Machine-learning estimates, not calculations

We ran estimated HSE06 on P on interstitial sites with charge +3 in HfO2 [P21/c] (monoclinic) and found that its kinetic barrier to long-range diffusion is 2.47 eV.
When the +3 state of N substituting O and migrating via a O vacancy in tetragonal ZrO2 is calculated with ML-predicted r2SCAN, the long-range migration barrier is 1.68 eV.